A fitted model's guesses.

- MgLa–InAs (110) interface: ML-r2SCAN with HSE06 band edges (remark: this method failed a lab check) electron barrier -0.51 eV
- FeNi<sub>3</sub>–β-Ga<sub>2</sub>O<sub>3</sub> (100) interface: ML-r2SCAN with HSE06 band edges (remark: this method failed a lab check) electron barrier 0.52 eV
- Nb<sub>5</sub>Si<sub>3</sub>–Ge (111) interface: ML-r2SCAN with HSE06 band edges (remark: this method failed a lab check) electron barrier 0.55 eV
- Re<sub>3</sub>B–Ge (111) interface: ML-r2SCAN with HSE06 band edges (remark: this method failed a lab check) electron barrier 0.60 eV
- NiGe–F-terminated diamond (110) interface: ML-r2SCAN with HSE06 band edges (remark: this method failed a lab check) electron barrier 1.03 eV
- LaRh<sub>2</sub>–AlN (0001) interface: ML-r2SCAN with HSE06 band edges (remark: this method failed a lab check) electron barrier 3.02 eV
- ZrIr2 on InAlAs2(110): ML-r2SCAN with HSE06 band edges (remark: this method failed a lab check) electron barrier 0.39 eV
- AuSn–AlSb (001) interface: ML-r2SCAN with HSE06 band edges (remark: this method failed a lab check) electron barrier 0.98 eV